These calculated values have been blurred a little, so none is exact.

For Sn on In's site next to a vacancy of In in CuAu-I ordered InGaAs2 (P-4m2, an ordered alloy) (remark: Sn_In–v_In can rearrange into a lower defect), approximate r²SCAN gives the lowest total energy found for defects 5.92 Å apart minus that of the nearest pair in the -2 charge state as about 0.41 eV.
The conduction band offset Ec(second layer) − Ec(first layer) that approximate HSE06 with spin–orbit coupling assigns to the Al0.875Ga0.125As0.9375P0.0625–In0.0625Al0.4375Ga0.5As0.1875P0.8125 heterointerface, coherently strained to (001)-oriented GaAs is about -0.20 eV.
With the approximate r²SCAN functional, the migration barrier in all three dimensions for interstitial Pd (Pd_i) diffusion in 3C-silicon carbide (F-43m, neutral) works out to 2.1 eV.
Here the substitutional impurity energy on the germanium site in the bulk region of Si0.75Ge0.25, referenced to the principal interface site for an interfacial In_Ge or In_Si defect in the Si0.75Ge0.25/Si(110) heterostructure (1.19×10¹⁴ atoms/cm²) (remark: the alloy is an ordered stand-in) is given by approximate r²SCAN as about 0.05 eV.
With the approximate HSE06 functional, the energy to transfer the dopant from the GaSb interior to the interface for Cu as an interstitial at the interface of InAs on GaSb(001) (1.33×10¹⁴ per cm²) works out to about -0.05 eV.
